Sr3InRhS6 (space group R-3c) / ML-r²SCAN / electronic dielectric constant: 6.51
CrSi contact to CdZnTe2(001) / ML-r²SCAN / interfacial energy: 1.76 J m⁻²
MgGeSb2 (space group Pmma) / ML-r2SCAN+rVV10 / compression modulus: 44.5 GPa
single-layer SnS on a ZrSiS electrode / ML-r2SCAN+rVV10 / unrelaxed work of separation W_sep: 0.35 J m⁻²
Pnma P2O5(100) on P-3m1 NiI2(0001) / ML-r2SCAN+rVV10 (remark: this method failed a lab check) / ideal work of separation (W_sep): 0.18 J m⁻²
Zr2TaN3 (space group C2/m), (20-3) surface / ML-r²SCAN / vacuum work function: 2.49 eV
Cd-doped hcp-Co at 850 K / ML-r²SCAN / ΔG_seg at grain boundaries: -0.58 eV
Au (space group P63/mmc), dilute Si impurity / ML-r²SCAN / solution energy referenced to the solute's elemental chemical potential: 0.92 eV
TiIr3 contact to GaN(0001) / ML-r2SCAN with HSE06 band edges (remark: this method failed a lab check) / electron injection barrier: 1.17 eV
largely disordered BeIr on amorphous Al2O3 / ML-r²SCAN (remark: a learned potential made the glass) / unrelaxed work of separation: 2.69 J m⁻²
solid solution of zinc in aluminum at a temperature of 750 K / ML-r²SCAN / ΔG_seg at grain boundaries: -0.16 eV
Cl3SbS2 (space group Pmn21) / ML-r2SCAN+rVV10 (remark: without LO-TO splitting) / highest-frequency Γ mode without LO–TO splitting: 451 1/cm
amorphous Si29Ni43O28 at 2.589 g/cm³ / ML-r²SCAN (remark: a learned potential made the glass) / static dielectric constant: 14.3
Pd2La3Te (space group P-3m1) / ML-r2SCAN+rVV10 / compression modulus: 65 GPa
monolayer SnO on PtTe / ML-r2SCAN+rVV10 / unrelaxed work of separation W_sep: 0.28 J m⁻²
NdTiSiB4 (space group P312), (10-10) surface / ML-r²SCAN / surface energy per unit area: 2.06 J m⁻²
SrCo3Cu3Ni (space group P4/mmm) / ML-r²SCAN / ωp: 4.15 eV
α-cristobalite-structured SiO2(101)–Sc(0001) interface / ML-r2SCAN+rVV10 (remark: this method failed a lab check) / separation work: 0.73 J m⁻²
KNaAmTaO5 (space group P4/nmm) / ML-r2SCANh (remark: without LO-TO splitting) / highest-frequency Γ mode without LO–TO splitting: 820 1/cm
Pt5GeSi (space group P4/mmm), (100) surface / ML-r²SCAN / vacuum work function: 4.94 eV
Sc8TeAs2P3S2 (space group Amm2), (110) surface / ML-RPBE / DFT-RPBE COOH adsorption energy: -0.99 eV
ordered SrTeSe0.5S0.5Pb (space group Cmcm) / ML-r2SCAN+rVV10 / mh: 0.310 m0
Mn10Cr2CuNi5 (space group P63mc) / ML-r²SCAN / estimated bandgap: 0.00 eV
Au(111)/Sm2O2S(0001) stack, lattice match 2 / ML-r2SCAN+rVV10 (remark: this method failed a lab check) / ideal work of separation (W_sep): 0.82 J m⁻²